Estimated by a model fitted to DFT

Ru(0001) (P63/mmc)/Cs2PbCl6(100) (Fm-3m); ML-r2SCAN+rVV10 (remark: this method failed a lab check: work of separation); work per unit area to separate the interface into two free surfaces: 0.51 J/m2